Formula, Functional, Remark, n-type Schottky barrier [eV]
monolayer SnS/NiSi2(110) interface, ML-r2SCAN+rVV10 with HSE06 band edges, this method failed a lab check, 1.14
monolayer phosphorene/Sc(10-10) interface, ML-r2SCAN+rVV10 with HSE06 band edges, this method failed a lab check, 1.03
monolayer α-In2Se3 (octahedral In down) on Co(0001), ML-r2SCAN+rVV10 with HSE06 band edges, this method failed a lab check, -0.31
monolayer GaTe/ZrSiSe interface, ML-r2SCAN+rVV10 with HSE06 band edges, this method failed a lab check, 1.33
monolayer WSe2/Mo(111) interface, ML-r2SCAN+rVV10 with HSE06 band edges, this method failed a lab check, 0.68
monolayer antimonene/ZrN(100) interface, ML-r2SCAN+rVV10 with HSE06 band edges, this method failed a lab check, 0.52
monolayer WSSe (S side down)/Zn(10-10) interface, ML-r2SCAN+rVV10 with HSE06 band edges, this method failed a lab check, 0.50
monolayer Sb2Te3/TiC(100) interface, ML-r2SCAN+rVV10 with HSE06 band edges, this method failed a lab check, 0.01